Machine-learning estimates, not calculations

| crystal | symmetry | case | theory | migration barrier [eV] |
|---|---|---|---|---|
| boron arsenide (BAs) | No. 216 | manganese interstitial migration, zinc-blende, charge state 0 | ML-HSE06 | 1.74 |